Estimates for ideal, clean interfaces

I4/mmm Ba4As2O(001) on Fd-3m Gd2Sn2O7(110) was studied in estimated r2SCAN+rVV10, where its work of separation equals 1.22 J/m².

Within estimated r2SCAN+rVV10, Fm-3m NdTe(100) on P-4m2 HgCdTe2(001) [zincblende (100)] (remark: this method failed a lab check: work of separation) is found to have a work of separation of 0.86 J/m².

Within estimated r2SCAN+rVV10, hexagonal YSi$_{2}$(10$\bar{1}$1)/orthorhombic Mo$_{2}$C(010) is found to have a work of separation of 3.41 J/m².

Pm-3m AuZn(111) on Cmcm Nb2B3(111) was studied in estimated r2SCAN+rVV10, where its work of separation equals 2.6 J/m².